crystal & symmetry & method & E_form [eV per atom] \\
\hline
calcium yttrium aluminum oxide (CaY2AlO) & P4/mmm & ML-DFT (PBEsol) & -1.4 \\
Y-Cu-Ca compound YCu4Ca2 & I4/mmm & ML-r2SCAN+rVV10 & -0.1 \\
yttrium magnesium gallium oxide (YMgGaO4) & Pnma & ML-DFT (r2SCAN) & -3.0 \\
Ca-Y-Mg-Pt compound Ca3Y9Mg16Pt18 & R-3m & ML-DFT (r2SCAN) & -1.0 \\
MgZn2-type ZrRu2 & - & ML-DFT (r2SCAN) & -0.4 \\
Cs2Rb3Hf25As12N18 & Amm2 & ML-DFT (r2SCAN) & -1.5 \\
Ni2Pt3 & P4/m & ML-DFT (r2SCAN) & -0.1 \\
potassium scandium plutonium oxide (K3ScPu2O8) & P-3m1 & ML-DFT (r2SCAN) & -2.8 \\
Sc-Mg-Ir-Au compound Sc3Mg3Ir2Au & P63mc & ML-DFT (r2SCAN) & -0.7 \\
ScNi5In7 & Imm2 & ML-DFT (r2SCAN) & -0.2 \\
Ho-Cu-Ag-Sn compound Ho7Cu5Ag2Sn7 & Cmmm & ML-DFT (r2SCAN) & -0.6 \\
inverse Heusler Mn2RuGa & - & ML-DFT (r2SCAN) & -0.3 \\
cesium rubidium platinum hydride (CsRbPtH2) & R3m & ML-r2SCAN+rVV10 & -0.4 \\
Ba6Si3P2N4F6 & P-3m1 & ML-r2SCAN+rVV10 & -2.5 \\
Ti-Ni-Ga compound Ti5NiGa3 & P63/mcm & ML-DFT (r2SCAN) & -0.5 \\
Ba3BP3 & P4/mmm & ML-DFT (r2SCAN) & -1.0 \\